Formula & Space group & System & Method & IP [eV] \\
\hline
GdYO3 & Pnma, orthorhombic & (011) facet & ML-DFT (r2SCAN) & 5.13 \\
Ag2CdGeSe4 & I-42m, tetragonal & (001) facet & ML-DFT (r2SCAN) & 5.25 \\
Be2GeAs2Te & I-4m2 & (116) surface & ML-r2SCAN+rVV10 & 5.34 \\
Y2CdS4 & Fd-3m, cubic & (331) facet & ML-r2SCAN+rVV10 & 5.34 \\
RbHfAsS & P21/m & (10-2) surface & ML-r2SCAN+rVV10 & 3.55 \\
Rb2LiBO3 & C2, monoclinic & (210) facet & ML-DFT (r2SCAN) & 3.06 \\
Ra3Lu2O6 & I4/mmm & (001) surface & ML-DFT (r2SCAN) & 3.97 \\
Ge4Te3S & C2/m & (100) surface & ML-r2SCAN+rVV10 & 4.45 \\
HgPtO3 & P-31m, trigonal & (10-11) facet & ML-DFT (r2SCAN) & 6.20 \\
Nb2HfO4 & Cmce, orthorhombic & (010) facet & ML-DFT (r2SCAN) & 3.84 \\
Cu2W4O13 & P-1, triclinic & (01-1) facet & ML-DFT (r2SCAN) & 6.22 \\
LaCuTeSe & P2_1/c, monoclinic & (100) facet & ML-DFT (r2SCAN) & 5.05 \\
Mg4Ti3Nb2O15 & R-3m, rhombohedral & (01-12) facet & ML-DFT (r2SCAN) & 6.92 \\
ScSb3S6 & Pnma, orthorhombic & (001) facet & ML-DFT (r2SCAN) & 5.97 \\
Mn2Si3O8 & C2/m, monoclinic & (100) facet & ML-r2SCAN+U & 4.26 \\
Sr6YAl(BO3)6 & R-3 & (11-20) surface & ML-DFT (r2SCAN) & 3.87 \\
PtIn2Se4 & I4/m, tetragonal & (101) facet & ML-DFT (r2SCAN) & 5.67 \\
FrCuCoF6 & C2/c, monoclinic & (10-1) facet & ML-DFT (r2SCAN) & 6.40 \\
Li2FeF4 & Cmmm, orthorhombic & (201) facet & ML-r2SCAN+U & 4.48 \\
Cs2Ba6In2Sb9P3 & Pmm2, orthorhombic & (001) facet & ML-DFT (r2SCAN) & 1.85 \\
Li4Ca3Si2N6 & C2/m, monoclinic & (010) facet & ML-DFT (r2SCAN) & 2.92 \\
SrMg2Se3 & Imm2, orthorhombic & (100) facet & ML-DFT (r2SCAN) & 5.45 \\
Ca3SnO4 & P21/c & (100) surface & ML-DFT (r2SCAN) & 4.66 \\
Zn2Si3O8 & P4_332, cubic & (210) facet & ML-DFT (r2SCAN) & 6.97 \\